# Surrogate-model predictions for real and hypothetical materials (not simulated directly)

Al₀.₁₈₇₅Ga₀.₈₁₂₅N/Mg₀.₂₅Cd₀.₂₅Zn₀.₅O interface, pseudomorphic on GaN(101̄0); ML-HSE06 + spin-orbit coupling (remark: this method failed a lab check); ΔE_v (first layer relative to the second layer) 0.00 eV
Ge0.875Sn0.125/Si0.875Ge0.125 on Si0.75Ge0.25(110); ML-HSE06 + spin-orbit coupling (remark: this method failed a lab check); ΔE_v (first layer relative to the second layer) 1.15 eV
GaAs₀.₅Sb₀.₅/In₀.₇₅Al₀.₂₅As interface, pseudomorphic on GaAs₀.₅Sb₀.₅(001); ML-HSE06 + spin-orbit coupling (remark: this method failed a lab check); ΔE_v (first layer relative to the second layer) 0.44 eV
In₀.₁₂₅Al₀.₇₅Ga₀.₁₂₅Sb/AlAs₀.₁₈₇₅Sb₀.₈₁₂₅ interface, pseudomorphic on InAs₀.₄₃₇₅P₀.₅₆₂₅(110); ML-HSE06 + spin-orbit coupling (remark: this method failed a lab check); ΔE_v (first layer relative to the second layer) 0.34 eV
In₀.₇₅Al₀.₂₅As/In₀.₄₃₇₅Al₀.₄₃₇₅Ga₀.₁₂₅As₀.₃₁₂₅P₀.₆₈₇₅ interface, pseudomorphic on GaAs(001); ML-HSE06 + spin-orbit coupling (remark: this method failed a lab check); ΔE_v (first layer relative to the second layer) 0.63 eV
In₀.₆₈₇₅Ga₀.₃₁₂₅As/GaAs₀.₉₃₇₅P₀.₀₆₂₅ interface, pseudomorphic on In₀.₃₇₅Al₀.₆₂₅As(001); ML-HSE06 + spin-orbit coupling (remark: this method failed a lab check); ΔE_v (first layer relative to the second layer) 0.00 eV
In₀.₅Ga₀.₅As/aluminum phosphide interface, pseudomorphic on In₀.₃₇₅Ga₀.₆₂₅As(001); ML-HSE06 + spin-orbit coupling (remark: this method failed a lab check); ΔE_v (first layer relative to the second layer) 0.73 eV
In₀.₇₅Al₀.₂₅As/AlAs₀.₁₈₇₅Sb₀.₈₁₂₅ interface, pseudomorphic on AlAs₀.₁₈₇₅Sb₀.₈₁₂₅(001); ML-HSE06 + spin-orbit coupling (remark: this method failed a lab check); ΔE_v (first layer relative to the second layer) -0.19 eV
Si₀.₄₆₈₇₅Ge₀.₄₃₇₅Sn₀.₀₉₃₇₅/Al₀.₅₆₂₅Ga₀.₄₃₇₅As₀.₆₈₇₅P₀.₁₂₅Sb₀.₁₈₇₅ interface, pseudomorphic on Si₀.₂₅Ge₀.₇₅(110); ML-HSE06 + spin-orbit coupling (remark: this method failed a lab check); ΔE_v (first layer relative to the second layer) 0.38 eV
Al₀.₃₁₂₅Ga₀.₆₈₇₅As₀.₅₆₂₅P₀.₄₃₇₅/In₀.₁₈₇₅Ga₀.₈₁₂₅As₀.₄₃₇₅P₀.₅₆₂₅ interface, pseudomorphic on Al₀.₅₆₂₅Ga₀.₄₃₇₅P(001); ML-HSE06 + spin-orbit coupling (remark: this method failed a lab check); ΔE_v (first layer relative to the second layer) -0.20 eV
ZnS0.6875Te0.3125/AlAs0.4375Sb0.5625 on InP(001); ML-HSE06 + spin-orbit coupling (remark: this method failed a lab check); ΔE_v (first layer relative to the second layer) -0.57 eV
germanium/ZnS₀.₃₇₅Se₀.₆₂₅ interface, pseudomorphic on GaAs(001); ML-HSE06 + spin-orbit coupling (remark: this method failed a lab check); ΔE_v (first layer relative to the second layer) 1.62 eV
In₀.₆₈₇₅Ga₀.₃₁₂₅As/In₀.₄₃₇₅Al₀.₅₆₂₅As interface, pseudomorphic on In₀.₃₇₅Al₀.₆₂₅As(001); ML-HSE06 + spin-orbit coupling (remark: this method failed a lab check); ΔE_v (first layer relative to the second layer) 0.39 eV
gallium arsenide/In₀.₁₈₇₅Ga₀.₈₁₂₅As₀.₈₁₂₅P₀.₁₈₇₅ interface, pseudomorphic on GaAs(110); ML-HSE06 + spin-orbit coupling (remark: this method failed a lab check); ΔE_v (first layer relative to the second layer) 0.01 eV
Zn₀.₇₅Mg₀.₂₅Te/gallium antimonide interface, pseudomorphic on ZnTe(001); ML-HSE06 + spin-orbit coupling (remark: this method failed a lab check); ΔE_v (first layer relative to the second layer) -0.91 eV
ZnS₀.₆₈₇₅Te₀.₃₁₂₅/Si₀.₂₅Ge₀.₇₅ interface, pseudomorphic on Ge(001); ML-HSE06 + spin-orbit coupling (remark: this method failed a lab check); ΔE_v (first layer relative to the second layer) -0.93 eV
Zn₀.₃₇₅Mg₀.₆₂₅Se₀.₆₂₅Te₀.₃₇₅/In₀.₇₅Al₀.₂₅As₀.₈₇₅Sb₀.₁₂₅ interface, pseudomorphic on InAs(001); ML-HSE06 + spin-orbit coupling (remark: this method failed a lab check); ΔE_v (first layer relative to the second layer) -0.87 eV
In₀.₃₁₂₅Ga₀.₆₈₇₅As/In₀.₁₂₅Al₀.₅₆₂₅Ga₀.₃₁₂₅P interface, pseudomorphic on AlAs₀.₅Sb₀.₅(001); ML-HSE06 + spin-orbit coupling (remark: this method failed a lab check); ΔE_v (first layer relative to the second layer) 0.45 eV
AlAs₀.₃₁₂₅Sb₀.₆₈₇₅/indium phosphide interface, pseudomorphic on InP(001); ML-HSE06 + spin-orbit coupling (remark: this method failed a lab check); ΔE_v (first layer relative to the second layer) 0.67 eV
In₀.₅Ga₀.₅As₀.₉₃₇₅Sb₀.₀₆₂₅/gallium arsenide interface, pseudomorphic on GaAs(110); ML-HSE06 + spin-orbit coupling (remark: this method failed a lab check); ΔE_v (first layer relative to the second layer) 0.36 eV
GaP₀.₅Sb₀.₅/Al₀.₆₈₇₅Ga₀.₃₁₂₅As interface, pseudomorphic on GaAs₀.₃₇₅P₀.₆₂₅(001); ML-HSE06 + spin-orbit coupling (remark: this method failed a lab check); ΔE_v (first layer relative to the second layer) 0.87 eV
gallium antimonide/InAs₀.₈₇₅Sb₀.₁₂₅ interface, pseudomorphic on InP(001); ML-HSE06 + spin-orbit coupling (remark: this method failed a lab check); ΔE_v (first layer relative to the second layer) 0.51 eV
In₀.₀₆₂₅Al₀.₉₃₇₅As₀.₂₅Sb₀.₇₅/gallium arsenide interface, pseudomorphic on ZnS₀.₁₂₅Te₀.₈₇₅(110); ML-HSE06 + spin-orbit coupling (remark: this method failed a lab check); ΔE_v (first layer relative to the second layer) 0.05 eV
GaAs₀.₇₅P₀.₁₈₇₅Sb₀.₀₆₂₅/GaAs₀.₀₆₂₅P₀.₄₃₇₅Sb₀.₅ interface, pseudomorphic on Si₀.₅Ge₀.₅(001); ML-HSE06 + spin-orbit coupling (remark: this method failed a lab check); ΔE_v (first layer relative to the second layer) -0.41 eV